Properties predicted by machine learning for known or invented materials.

a-HfO2/largely disordered Ag3Al interface by ML-r2SCAN (remark: a learned potential made the glass; this method failed a lab check) -> effective workfunction Φ_eff 3.79 eV
a-HfO2/Fe3W interface, with 4.5 O/nm² at the interface by ML-r2SCAN (remark: a learned potential made the glass; this method failed a lab check) -> effective workfunction Φ_eff 4.53 eV
a-SiO2/Al3Co interface by ML-r2SCAN (remark: a learned potential made the glass; this method failed a lab check) -> effective workfunction Φ_eff 4.03 eV
a-Al2O3/Ca interface, with 7 O/nm² at the interface by ML-r2SCAN (remark: a learned potential made the glass; this method failed a lab check) -> effective workfunction Φ_eff 3.17 eV
a-HfSiO4/crystalline NbTaN2 interface by ML-r2SCAN (remark: a learned potential made the glass; this method failed a lab check) -> effective workfunction Φ_eff 4.91 eV
a-HfO2/crystalline Hf3Mo interface, with 4.5 O/nm² at the interface by ML-r2SCAN (remark: a learned potential made the glass; this method failed a lab check) -> effective workfunction Φ_eff 3.55 eV
Cu3Os on amorphous SiO2 by ML-r2SCAN (remark: a learned potential made the glass; this method failed a lab check) -> effective workfunction Φ_eff 4.05 eV
a-ZrO2/Ir3Zr interface, with 7 O/nm² at the interface by ML-r2SCAN (remark: a learned potential made the glass; this method failed a lab check) -> effective workfunction Φ_eff 4.89 eV